Estimated by a model fitted to DFT

When Be on Ga's site next to Nb on Ga's site in zinc-blende GaP (space group F-43m) is calculated with ML-HSE06, the complex binding energy (positive if bound) for (Be_Ga–Nb_Ga)[-1] formed from Be_Ga[-1] + Nb_Ga[0] is 0.07 eV. When the Mg_Hf-Vac_Zr complex in ordered Hf0.5Zr0.5O2 (space group Pc, no. 7) (an ordered alloy) is calculated with ML-HSE06, the complex binding energy (positive if bound) for (Mg_Hf–Vac_Zr)[-2] formed from Mg_Hf[-2] + Vac_Zr[0] is 0.71 eV.